Surrogate-model predictions

hexagonal TiB2(0001) grown on monoclinic Ir4Si5(001) / ML-r²SCAN+rVV10 / W_sep: 5.08 J/m2
face-centered cubic Au(100) grown on tetragonal BaNb7O9(001) / ML-r²SCAN+rVV10 / W_sep: 1.42 J/m2
Ir(111) on top of B-terminated Mo2B(001) / ML-r²SCAN+rVV10 (remark: this method has passed no lab check, and failed one on pairs that react) / W_sep: 4.8 J/m2
hexagonal AlB2(0001) grown on hexagonal Tb(10-10) / ML-r²SCAN+rVV10 / W_sep: 3.92 J/m2
tetragonal FePt(001) grown on trigonal CaZn2As2(0001) / ML-r²SCAN+rVV10 (remark: this method failed a lab check: work of separation) / W_sep: 2.46 J/m2
Pm-3m LuMg(111) on P63/mmc V2AlC(0001) / ML-r²SCAN+rVV10 / W_sep: 2.92 J/m2
cubic ZrC(100) grown on tetragonal BaSe3(001) / ML-r²SCAN+rVV10 (remark: this method failed a lab check: work of separation) / W_sep: 1.08 J/m2
P6/mmm LaGa2(0001) on F-43m BAs(111)B / ML-r²SCAN+rVV10 (remark: this method failed a lab check: work of separation) / W_sep: 2.43 J/m2
I41/amd YSi2(101) on P-3m1 BaMg2Sb2(10-11) / ML-r²SCAN+rVV10 (remark: this method failed a lab check: work of separation) / W_sep: 0.97 J/m2
monoclinic Pd5B2(100) grown on tetragonal VNi3(112) / ML-r²SCAN+rVV10 / W_sep: 3.76 J/m2
anti-ThCr2Si2-type Gd2BiO2(101) grown on ζ-Fe2N-type V2C(111) / ML-r²SCAN+rVV10 / W_sep: 2.66 J/m2
cubic LaH2(111) grown on cubic YSe(100) / ML-r²SCAN+rVV10 / W_sep: 0.91 J/m2
body-centered cubic Mo(100) grown on cubic Laves phase LuIr2(111) / ML-r²SCAN+rVV10 / W_sep: 4.81 J/m2
Pm-3m YPd3(110) on Fm-3m LaS(100) / ML-r²SCAN+rVV10 / W_sep: 2.28 J/m2
orthorhombic Pd2B(010) grown on orthorhombic Sr2Ta2O7(010) / ML-r²SCAN+rVV10 (remark: this method failed a lab check: work of separation) / W_sep: 0.84 J/m2
hexagonal TiB2(10-12) grown on cubic Mo3Si(100) / ML-r²SCAN+rVV10 / W_sep: 4.41 J/m2
P63mc BeO(10-10) on Pmc21 AlGaN2(110) [wurtzite (10-10)] / ML-r²SCAN+rVV10 / W_sep: 1.1 J/m2
rhombohedral KErS2(10-14) grown on tetragonal Ba2ZnN2(001) / ML-r²SCAN+rVV10 / W_sep: 0.99 J/m2
rhombohedral Bi(01-12) grown on body-centered cubic Ta(100) / ML-r²SCAN+rVV10 / W_sep: 2.98 J/m2
cubic Ir(111) grown on Pu2C3-type Y2C3(110) / ML-r²SCAN+rVV10 / W_sep: 3.5 J/m2
tetragonal NbTe4(111) grown on cubic LaRu2(111) / ML-r²SCAN+rVV10 / W_sep: 2.36 J/m2
Li(110) on ZrO2(110) (polar orthorhombic hafnia structure) / ML-r²SCAN+rVV10 (remark: this method failed a lab check: a work of adhesion's change between two substrates) / W_sep: 1.53 J/m2
Pm-3m Ti3InN(111) on P63/mmc Ti2GaC(0001) / ML-r²SCAN+rVV10 / W_sep: 4.74 J/m2
W(110) on top of Sr-terminated SrHfO3(010) / ML-r²SCAN+rVV10 (remark: this method failed a lab check: a work of adhesion's change between two substrates) / W_sep: 1.23 J/m2
hexagonal LaGa2(0001) grown on C49 HfGe2(021) / ML-r²SCAN+rVV10 / W_sep: 2.48 J/m2
Cu(111) on top of C-terminated Ti3AlC(001) / ML-r²SCAN+rVV10 (remark: this method has passed no lab check, and failed one on pairs that react) / W_sep: 2.84 J/m2
monoclinic Cu6Sn5(100) grown on rhombohedral BaSnF6(01-12) / ML-r²SCAN+rVV10 (remark: this method failed a lab check: work of separation) / W_sep: 0.59 J/m2
cubic BaNbO3(100) grown on inverse perovskite Ti3AlN(100) / ML-r²SCAN+rVV10 / W_sep: 3.77 J/m2
hexagonal NiSb(0001) grown on rhombohedral RbErO2(0001) / ML-r²SCAN+rVV10 (remark: this method failed a lab check: work of separation) / W_sep: 0.48 J/m2
Fd-3m LaRh2(110) on I4/mcm V5Si3(110) / ML-r²SCAN+rVV10 / W_sep: 4.03 J/m2
Pm-3m NbRh3(100) on P-3m1 Sm2O2S(01-11) / ML-r²SCAN+rVV10 (remark: this method failed a lab check: work of separation) / W_sep: 2.11 J/m2
Pnma MoGe2(100) on P63/mmc Tc(10-10) / ML-r²SCAN+rVV10 / W_sep: 3.86 J/m2